ML-HSE06 + spin-orbit coupling predicts that the AlSb$_{0.0625}$P$_{0.9375}$–Ga$_{0.6875}$In$_{0.3125}$P heterointerface (substrate: GaP(001)) (remark: this method failed a lab check) has a valence band step from In$_{0.3125}$Ga$_{0.6875}$P to AlP$_{0.9375}$Sb$_{0.0625}$ of -0.3 eV. ML-r2SCAN gives ZnCuSnRh (P4/mmm) an estimated bandgap of 0.0 eV.